R-3m GaGeTe(0001)/R-3c Al2O3(0001) heterostructure | ML-r2SCAN+rVV10 with HSE06 band edges | valence band offset (film relative to the substrate) 2.4 eV
P6_3/mmc AgCoO2(10-10)/I-43d Bi4Ge3O12(100) heterostructure | ML-r2SCAN+rVV10 with HSE06 band edges | valence band offset (film relative to the substrate) 1.0 eV
C2/m As2Te3(001)/Immm Rb2PtS2(001) heterostructure | ML-r2SCAN+rVV10 with HSE06 band edges | valence band offset (film relative to the substrate) -0.1 eV
P6_3/mmc WS2(0001)/P6_3/mmc K3As(0001) heterostructure | ML-r2SCAN+rVV10 with HSE06 band edges | valence band offset (film relative to the substrate) -0.8 eV
Im-3 IrAs3(110) on I41/a ZrGeO4(001) | ML-r2SCAN+rVV10 with HSE06 band edges | valence band offset (film relative to the substrate) 4.8 eV
R-3m RbLuS2(10-14)/P2_1/m Bi2In4S9(001) heterostructure | ML-r2SCAN+rVV10 with HSE06 band edges | valence band offset (film relative to the substrate) 0.1 eV
Fm-3m YN(100)/Fd-3m C(110) heterostructure | ML-r2SCAN+rVV10 with HSE06 band edges | valence band offset (film relative to the substrate) 1.3 eV
P4/mbm KAlF4(001)/Pnma RhF3(010) heterostructure | ML-r2SCAN+rVV10 with HSE06 band edges | valence band offset (film relative to the substrate) 0.0 eV
F-43m GaP(110)/P-3m1 Mg3Sb2(0001) heterostructure, coincidence cell 3 | ML-r2SCAN+rVV10 with HSE06 band edges | valence band offset (film relative to the substrate) -0.7 eV
Amm2 BaTiO3(010)/R-3m Bi2Se3(0001) heterostructure | ML-r2SCAN+rVV10 with HSE06 band edges | valence band offset (film relative to the substrate) -1.3 eV
Ia-3 Lu2O3(110)/Pnma LaYO3(001) heterostructure | ML-r2SCAN+rVV10 with HSE06 band edges | valence band offset (film relative to the substrate) -0.2 eV
P2/c MgWO4(110) on Cmcm AgCuS(110), fit 2 | ML-r2SCAN+rVV10 with HSE06 band edges | valence band offset (film relative to the substrate) -3.8 eV
Fm-3m RbF(100)/Fm-3m RbBr(110) heterostructure | ML-r2SCAN+rVV10 with HSE06 band edges | valence band offset (film relative to the substrate) -1.6 eV
P-3m1 TiS2(0001)/F-43m BeS(110) heterostructure | ML-r2SCAN+rVV10 with HSE06 band edges | valence band offset (film relative to the substrate) 0.9 eV
F-43m GaAs(110)/P-62m SrP(10-10) heterostructure, coincidence cell 2 | ML-r2SCAN+rVV10 with HSE06 band edges | valence band offset (film relative to the substrate) -0.1 eV
P4/mbm RbAlF4(111)/Fm-3m ZrO2(111) heterostructure | ML-r2SCAN+rVV10 with HSE06 band edges | valence band offset (film relative to the substrate) -2.9 eV
R-3 CaSnO3(01-12)/Pm-3m SrTiO3(110) heterostructure, coincidence cell 2 | ML-r2SCAN+rVV10 with HSE06 band edges | valence band offset (film relative to the substrate) -0.7 eV
R3m ZrCl2(0001)/R-3m RbTmS2(0001) heterostructure, coincidence cell 2 | ML-r2SCAN+rVV10 with HSE06 band edges (remark: 4f levels left out) | valence band offset (film relative to the substrate) -0.3 eV
R-3 MnTiO3(10-14) on I-42d SiO2(100) | ML-r2SCAN+rVV10 with HSE06 band edges | valence band offset (film relative to the substrate) 2.5 eV
Pnma SrHfO3(001)/Fd-3m La2Zr2O7(110) heterostructure | ML-r2SCAN+rVV10 with HSE06 band edges | valence band offset (film relative to the substrate) -0.3 eV
R-3 NaBiO3(0001)/I23 Bi12GeO20(110) heterostructure | ML-r2SCAN+rVV10 with HSE06 band edges | valence band offset (film relative to the substrate) -1.6 eV
I222 Ag2BaSnSe4(001)/I-42d CuGaS2(101) heterostructure | ML-r2SCAN+rVV10 with HSE06 band edges | valence band offset (film relative to the substrate) 0.8 eV
R-3m B6O(0001)/Fm-3m GeTe(110) heterostructure | ML-r2SCAN+rVV10 with HSE06 band edges | valence band offset (film relative to the substrate) -2.5 eV
Fm-3m RbCl(100)/Fm-3m PbF2(111) heterostructure | ML-r2SCAN+rVV10 with HSE06 band edges | valence band offset (film relative to the substrate) 0.0 eV